Estimates from a network trained on simulations.

We ran ML-r2SCAN meta-GGA on I-doped Ni at 400 K and found that its free energy of segregation to grain boundaries is -1.35 eV.
When B-doped Au at 650 K is calculated with ML-r2SCAN meta-GGA, the free energy of segregation to grain boundaries is -0.23 eV.
When Zr-doped Au at 400 K is calculated with ML-r2SCAN meta-GGA, the free energy of segregation to grain boundaries is -0.24 eV.
We ran ML-r2SCAN meta-GGA on O in Pt at 900 K and found that its free energy of segregation to grain boundaries is -0.46 eV.
We ran ML-r2SCAN meta-GGA on B dissolved in Co (hcp) at 600 K and found that its free energy of segregation to grain boundaries is -1.31 eV.
We ran ML-r2SCAN meta-GGA on Se-doped Ta at 400 K and found that its free energy of segregation to grain boundaries is -1.66 eV.
When Tc in Al at 500 K is calculated with ML-r2SCAN meta-GGA, the free energy of segregation to grain boundaries is -0.28 eV.
We ran ML-r2SCAN meta-GGA on Mg dissolved in Co (hcp) at 900 K and found that its free energy of segregation to grain boundaries is -0.45 eV.